formula; space group; system; theory; remark; result
orthorhombic Rb₂MnAs₂; Ibam; -; ML-r2SCAN meta-GGA; -; predicted energy gap 0.00 eV
amorphous Zr₀.₈Y₀.₁₅Si₀.₀₅O₁.₀₄N₀.₅₉; -; -; ML-r²SCAN+rVV10; a learned potential made the glass; energy of formation -2.90 eV per atom
hexagonal CdS(21-30) slab; P6₃mc; -; ML-r²SCAN+rVV10; -; E_surf 0.56 J m⁻²
orthorhombic BaIn₂Se₄; Pnma; -; ML-r²SCAN+rVV10; -; G 24.1 GPa
monoclinic La₃Ni₄Au₂(010) slab; C2/m; -; ML-r2SCAN meta-GGA; -; E_vac − EF 3.33 eV
β-Al0.75In0.25GaO3/β-Al0.5Ga1.5O3 on β-Al1.5Ga0.5O3(−201); -; -; an ML model of a dielectric-dependent hybrid+SOC; this method failed a lab check; Ev(β-Al₀.₇₅In₀.₂₅GaO₃) - Ev(β-Al₀.₅Ga₁.₅O₃) 0.15 eV
orthorhombic Y₂WO₆; P2₁2₁2₁; carbon-for-oxygen substitution (C_O); ML-r²SCAN with HSE06 band edges; further charges may be stable; acceptor ionization energy (0/1-) 3.34 eV
AlAs/Mg₀.₈₁₂₅Cd₀.₁₈₇₅S heterojunction, pseudomorphic on InP(001); -; -; ML-HSE06+SOC; this method failed a lab check; Ec(Cd₀.₁₈₇₅Mg₀.₈₁₂₅S) - Ec(AlAs) 0.03 eV
Hg3Al2Se6; R3; Hg and Al on each other's sites, charge: 0; ML-r2SCAN meta-GGA; -; swap energy ΔE_swap for two nearby atoms 0.68 eV
orthorhombic Hf₅Si₄(001) slab; Pnma; -; ML-r2SCAN meta-GGA; -; E_vac − EF 3.96 eV
amorphous La0.7B0.3O1.5 on InGaAs2; -; -; ML-r²SCAN with hybrid band edges; "a learned potential made the glass; this method failed a lab check"; electron tunneling barrier 3.16 eV
monoclinic Sc₆Bi₅Se(131) slab; C2/m; -; ML-r²SCAN+rVV10; -; E_vac − EF 3.92 eV